Estimated by a model fitted to DFT

{"compound": "Si-I", "system": "Al_{Si}-V_{Si} pair", "method": "ML-HSE", "binding energy (positive if they attract) (Al_Si(-1) + v_Si(0) → Al_Si–v_Si(-1)) [eV]": 1.2}
{"compound": "α-quartz SiO₂", "space_group": "P3₂21", "system": "N_{O}-V_{Si} pair", "method": "estimated HSE", "binding energy (positive if they attract) (N_O(+1) + v_Si(0) → N_O–v_Si(+1)) [eV]": 4.84}
{"compound": "β-Si₃N₄", "space_group": "P6₃/m", "system": "Mg_{Si}-Liᵢ pair", "method": "estimated HSE", "binding energy (positive if they attract) (Fermi level at the valence band's top) [eV]": 0.54}
{"compound": "wurtzite ZnO", "system": "Al_{Zn}-Zr_{Zn} pair", "method": "ML-predicted HSE", "binding energy (positive if they attract) (Al_Zn(+1) + Zr_Zn(+2) → Al_Zn–Zr_Zn(+3)) [eV]": -0.87}